The following values are all machine-learning estimates of the named functional's results, rather than calculations or measurements. Some random noise has been added.

The ML-estimated DFT-HSE06 data give the binding energy (neutral pair from neutral constituents, > 0 is attractive) for the complex formed by Fe in an interstitial position and Au in an interstitial position in zirconium silicate (I4₁/amd) as 2.2 eV.
The table lists the ML-estimated DFT-HSE06 association energy (energy released on pairing, with all species neutral) for an adsorbed Li atom in the first coordination shell of one B atom adsorbed on the sheet in monolayer MoS2 as about 1.3 eV.
Applied to interstitial N next to interstitial Ni in β-Ga2O3 (C2/m), ML-estimated DFT-HSE06 gives the binding energy (positive if they attract) (between neutral defects) as 4.2 eV.
The value we adopt for the ML-estimated DFT-HSE06 pair binding energy (neutral defects, energy released on pairing) of the sulfur vacancy adjacent to a chromium interstitial defect in 2H-tungsten(IV) sulfide (No. 194) is about 1.87 eV.
Property: binding energy (positive if they attract) (between neutral defects); system: substitutional Li on the Zn site adjacent to substitutional Mo on the Zn site in O1 Zn1; ML-estimated DFT-HSE06 value: 3.71 eV.
Estimated binding energy (positive if they attract) (between neutral defects) for a defect pair of a niobium-on-indium substitution and a manganese-on-indium substitution in cubic indium sesquioxide (ML-estimated DFT-HSE06): -0.1 eV.
For the complex formed by a Na interstitial and a Pd interstitial in bixbyite indium sesquioxide, we find the ML-estimated DFT-HSE06 binding energy of the complex for neutral defects (positive = bound) to be about 1.08 eV.
The ML-estimated DFT-HSE06 value of the association energy (energy cost of separating the pair) for neutral pair from neutral constituents for selenium substituting for nitrogen neighboring silicon substituting for nitrogen (SeN–SiN) in AlN (aluminum nitride) is 4.20 eV.
Property: complex binding energy (isolated defects minus complex) for neutral defects; system: Te replacing S neighboring P replacing S in 2H-molybdenum(IV) sulfide (P6₃/mmc); ML-estimated DFT-HSE06 value: 0.49 eV.
For the complex binding energy (sum of the two neutral formation energies minus that of the neutral pair) of an adsorbed Ag atom paired with a single Cr atom replacing W at nearest-neighbour distance in monolayer WSe2, ML-estimated DFT-HSE06 yields 1.2 eV.
For the association energy (neutral pair from neutral constituents, isolated defects minus complex) for a defect pair of an O-for-P substitution and an Al interstitial in zinc blende indium phosphide, the ML-estimated DFT-HSE06 value is 1.61 eV.
Property: binding energy (positive if they attract) (between neutral defects); system: a S_{O}-N_{O} pair in theta-Al2O3; ML-estimated DFT-HSE06 value: 0.22 eV.
The binding energy Eb (positive means attraction) for neutral pair from neutral constituents for P on Al's site next to interstitial Mn in theta-Al2O3 (C2/m), according to ML-estimated DFT-HSE06, is about 1.9 eV.
System: the Re–Fe complex (Re_{Si}–Fe_{Si}) in alpha-quartz SiO2 (P3_221, no. 154); functional: ML-estimated DFT-HSE06; pair binding energy (neutral defects, energy cost of separating the pair): about 2.51 eV.
For the complex binding energy for neutral pair from neutral constituents (energy released on pairing) of Va_N–Te_N in β-silicon nitride, ML-estimated DFT-HSE06 yields 2.38 eV.
For Zr on Ga's site next to interstitial Cl in zinc-blende GaSb (F-43m), the binding energy (positive if they attract) (between neutral defects) expected from ML-estimated DFT-HSE06 is 1.6 eV.
Turning to the vacancy-sodium pair (V_Ga–Naᵢ) in beta-gallium oxide, the ML-estimated DFT-HSE06 binding energy (positive if they attract) (between neutral defects) amounts to about 6.1 eV.
We consider a defect pair of substitutional Cl on the Te site and substitutional La on the Cd site in zinc-blende CdTe, for which the ML-estimated DFT-HSE06 binding energy (positive if they attract) (between neutral defects) is 0.40 eV.
